Estimates, from a fitted model

Columns: ML-estimated elastic constant C11 [GPa]; ML-estimated polycrystalline bulk modulus [gigapascals]; ML-estimated mean atomic volume [Å³]; ML-estimated Debye temperature [K]
CeFe4Sn12 (space group Im-3): 144 83 21.0 268
MnTlCu2: 95 85 15.38 200
CdBrCl: 51 21.9 26.8 163
Ni0.2Pt0.8: 333 263 14.29 272
Mn5NiO8: 241 167 10.48 491
K5Ca3Tm2F17: 89 45.2 16.85 337
Tb2Zr2O7 (space group Fd-3m): 310 169 13.25 520
gallium monoxide: 140 95 14.67 375
Nb0.03Ti0.97C0.91: 511 243 10.65 916
Mg0.95Cu0.05SiO3: 278 143 10.21 768
potassium thiogallate: 68 31.5 24.9 249
PAu4: 159 113 17.55 138
Pt2Ni: 341 247 13.78 297
AlInAs2: 101 68 25.0 301
AgPI4: 27.4 13.7 35.4 106
V0.38Cr0.62: 367 211 12.60 526
Cr2Ti2O7: 364 188 10.19 669
CsKBr2 (space group Fm-3m): 33.2 14.1 40.6 137
P4Ni2O: 219 126 13.80 455
Ga0.08Al0.72Zr6.32Ti0.88: 140 92 21.8 281
GaN0.9P0.1: 315 184 12.19 603
Os0.88Ru0.12 (space group P63/mmc): 722 398 13.93 478
BaCo2Ge2HF13: 93 45.4 13.22 319
Mg1.3Pd0.7: 112 70 18.25 302
BaCuS2O8: 99 49.2 12.96 345
Hf0.96Ti0.04: 175 110 22.3 240
LuCrNi2B2: 334 191 11.32 477
Sc0.9Ta0.1Co2: 198 149 13.80 380
Fe0.78Ni0.22: 168 133 12.07 397
TlCd4Bi3O12 (space group Im-3m): 192 132 13.86 303
Cr17Ge31: 182 108 14.45 435
Ag0.99La0.01: 123 102 17.27 225